Estimates, from a fitted model

Meanwhile, the ML-estimated elastic stiffness constant C44 of FeCoRh is 110 GPa.
Meanwhile, the ML-estimated elastic stiffness constant C44 of Y0.85Ce0.15V6Sn6 is 68 GPa.
Meanwhile, the ML-estimated elastic stiffness constant C44 of Cs3S is 2.4 GPa.
Meanwhile, the ML-estimated elastic stiffness constant C44 of Ba3C2F8 is 15 GPa.